| compound | symmetry | system | method | remark | result |
|---|---|---|---|---|---|
| Sc4Sn3Ge9N20 | P21/c | (111) surface | ML-DFT-r2SCAN | - | ionization energy 5.16 eV |
| La<sub>2</sub>Ag<sub>2</sub>As<sub>3</sub> | C2/m | - | ML-DFT-r2SCAN | - | predicted band gap 0.11 eV |
| perovskite lutetium chromite(001) surface | - | from the bulk band edges | ML-DFT-HSE06 | - | ionization energy 5.90 eV |
| Sb<sub>2</sub>OSe<sub>2</sub> | P2/m | at a temperature of 300 K | ML-DFT-r2SCAN | - | isotopically pure lattice thermal conductivity 1.50 W/(m K) |
| Zr<sub>4</sub>V<sub>3</sub>Al<sub>16</sub> | Pm-3m | - | ML-DFT-r2SCAN | - | predicted band gap 0.00 eV |
| La<sub>3</sub>FeInS<sub>7</sub>(11-20) surface | P6<sub>3</sub> | - | ML-r2SCAN+rVV10 | - | ionization energy 3.74 eV |
| LaRh<sub>2</sub>SbP(101) surface | P4/nmm | - | ML-DFT-r2SCAN | - | work function 3.10 eV |
| trigonal ZrS<sub>2</sub>(0001)/orthorhombic Ta<sub>3</sub>I<sub>7</sub>(001) heterointerface | - | - | ML-r2SCAN+rVV10 with HSE06 band edges | - | valence offset (film less substrate) -0.89 eV |
| HfRu on top of Ge(110) | - | - | ML-r2SCAN with HSE06 band edges | this method failed a lab check | electron barrier 0.48 eV |
| platinum monosulfide | P4<sub>2</sub>/m | H interstitial, at the allowed chemical potentials that minimize its formation energy | ML-r2SCAN with HSE06 band edges | further charges may be stable | formation energy with Fermi level in mid gap 0.69 eV |
| 1L-SnS contacted by Ta<sub>2</sub>Se | - | - | ML-r2SCAN+rVV10 | - | unrelaxed work of separation 0.34 J/m² |
| crystalline PtTa/HfO<sub>2</sub> | - | - | ML-DFT-r2SCAN | a learned potential made the glass | unrelaxed work of separation 3.58 J/m² |